1. Au2CdFeS3Te (11-1) surface (Cm, #8): an ML model of the study of adsorption in HSE06+D4 (starting from r2SCAN+rVV10's structures) energy of adsorption of CO from the D4-corrected HSE06 hybrid functional -0.6 eV
2. TmGa(BO3)2 (R-3), (10-14) surface: ML-RPBE DFT-RPBE adsorption energy E_ads of O 3.0 eV
3. spinel O4V2Zn (100) surface: ML-RPBE E_ads of OH (RPBE) -1.1 eV
4. CeN2Zn (11-20) surface (P3m1, #156): an ML model of the study of adsorption in HSE06 (starting from r2SCAN+rVV10's structures) O adsorption energy (HSE06) 1.2 eV
5. As4Be2Ca5Te (103) surface (I-42d, #122): ML-r2SCAN r²SCAN adsorption energy of H 0.1 eV
6. CdSnAs2 (cadmium tin arsenide) (I-42d, #122), (100) surface: an ML model of the study of adsorption in HSE06+D4 (starting from r2SCAN's structures) energy of adsorption of CO from the D4-corrected HSE06 hybrid functional -0.3 eV
7. Ba3Ca2Ag2 (C2/m), (001) surface: ML-RPBE E_ads of CO (RPBE) -0.9 eV
8. Ir7Zn (111) surface (Fm-3m, #225): ML-r2SCAN r²SCAN adsorption energy of H2O -0.6 eV
9. Au4CuNi3 (201) surface (P4/mmm, #123): ML-RPBE DFT-RPBE adsorption energy E_ads of N 0.5 eV
10. Ba3GeS5 (110) surface (I4/mcm, #140): an ML model of the study of adsorption in HSE06+D4 (starting from r2SCAN+rVV10's structures) E_ads(O) from HSE06+D4 1.1 eV
11. Ca3ScAlIn2N6 (P21/c), (11-1) surface: an ML model of the study of adsorption in HSE06+D4 (starting from r2SCAN's structures) E_ads(H) from HSE06+D4 -1.0 eV
12. B2FeV (140) surface (Pca21, #29): an ML model of the study of adsorption in HSE06+D4 (starting from r2SCAN's structures) E_ads(S) from HSE06+D4 -2.4 eV
13. AgNb6Ta (100) surface (Pm-3, #200): an ML model of the study of adsorption in HSE06 (starting from r2SCAN's structures) CO adsorption energy (HSE06) -3.0 eV
14. FeMoP (001) surface (Pnma, #62): ML-RPBE DFT-RPBE adsorption energy E_ads of N -1.1 eV
15. CrB-type nickel monoboride (010) surface: ML-r2SCAN r²SCAN adsorption energy of H -0.2 eV
16. VFe3Al2 (P-3m1), (11-20) surface: ML-RPBE DFT-RPBE adsorption energy E_ads of O -1.3 eV
17. CrHfTe4 (001) surface (P2/m, #10): ML-r2SCAN r²SCAN adsorption energy of O 1.2 eV
18. IrNb3 (Fm-3m), (110) surface: ML-BEEF-vdW, on RPBE's structures ΔE_ads of O* (DFT, BEEF-vdW) -2.3 eV
19. AgTcO4 (silver pertechnetate) (I41/a, #88), (001) surface: an ML model of the study of adsorption in HSE06+D4 (starting from r2SCAN's structures) energy of adsorption of OH from the D4-corrected HSE06 hybrid functional 2.4 eV
20. GaNi4Pt4 (301) surface (I4/mmm, #139): ML-RPBE DFT-RPBE adsorption energy E_ads of O 0.6 eV
21. N4O2Sc4Zr (11-2) surface (C2/m, #12): ML-r2SCAN r²SCAN adsorption energy of H -0.3 eV
22. BCrW (210) surface (Pnma, #62): an ML model of the study of adsorption in HSE06+D4 (starting from r2SCAN's structures) E_ads(H) from HSE06+D4 -1.2 eV
23. AuRh2Te4 (100) surface (Fd-3m, #227): ML-RPBE DFT-RPBE adsorption energy E_ads of H 0.0 eV
24. Hf6N (10-11) surface (R-3, #148): ML-RPBE DFT-RPBE adsorption energy E_ads of S -3.6 eV
25. La5Se7 (1-11) surface (P-1, #2): an ML model of the study of adsorption in HSE06+D4 (starting from r2SCAN's structures) energy of adsorption of H2O from the D4-corrected HSE06 hybrid functional -1.0 eV
26. Co3Rh5 (C2/c), (20-1) surface: ML-RPBE DFT-RPBE adsorption energy E_ads of O 0.3 eV
27. AlFe2W (115) surface (P4/mmm, #123): an ML model of the study of adsorption in HSE06+D4 (starting from r2SCAN's structures) E_ads(H) from HSE06+D4 -1.0 eV
28. Cd3InO (111) surface (Pm-3m, #221): ML-RPBE DFT-RPBE adsorption energy E_ads of H 0.1 eV
29. As4HfPd4Sc3 (0001) surface (P-3m1, #164): ML-RPBE DFT-RPBE adsorption energy E_ads of Cl -0.3 eV
30. C3Mo6Sb2Zn (130) surface (Cmcm, #63): an ML model of the study of adsorption in HSE06+D4 (starting from r2SCAN's structures) E_ads(H) from HSE06+D4 -0.8 eV
31. Sc2WC3 (C2/m), (11-3) surface: an ML model of the study of adsorption in HSE06 (starting from r2SCAN's structures) CO adsorption energy (HSE06) -1.4 eV
32. B3FeW3 (111) surface (Cmcm, #63): an ML model of the study of adsorption in HSE06+D4 (starting from r2SCAN's structures) E_ads(O) from HSE06+D4 -1.4 eV